Estimated by a model fitted to DFT

formula	system	theory	migration barrier [eV]
4H-SiC	migration of the tungsten interstitial, 2+ charge state	estimated r²SCAN	2.8